Within ML-r²SCAN, NbRhIr2 (Ama2) is found to have a daylight through a 10 nm film of 9.7 %.

Within ML-r²SCAN, Pd2Al (Pnma) is found to have a daylight through a 10 nm film of 28.8 %.

V4GeC2S (P-6m2) was studied in ML-r²SCAN, where its daylight through a 10 nm film equals 28.8 %.

Within ML-r2SCAN+rVV10, Ta3NbS8 (Pm) is found to have a daylight through a 10 nm film of 63.9 %.

Within ML-r²SCAN, Y2Rh4Ga3 (C2/m) is found to have a daylight through a 10 nm film of 25.6 %.

Within ML-r²SCAN, La3Cu4Ag2 (C2/m) is found to have a daylight through a 10 nm film of 48.2 %.

La2Ir3AuW4 (P-4m2) was studied in ML-r²SCAN, where its daylight through a 10 nm film equals 20.0 %.

ScHf4Se8 (R-3m) was studied in ML-r2SCAN+rVV10, where its daylight through a 10 nm film equals 54.4 %.

Within ML-r²SCAN, LaAg5Mg2 (Immm) is found to have a daylight through a 10 nm film of 40.5 %.

Al2MoB2 (P-6) was studied in ML-r²SCAN, where its daylight through a 10 nm film equals 25.4 %.

ScMg16Al12 (I-43m) was studied in ML-r²SCAN, where its daylight through a 10 nm film equals 12.8 %.

Yb2PdS4 (Fd-3m) was studied in ML-r²SCAN, where its daylight through a 10 nm film equals 70.8 %.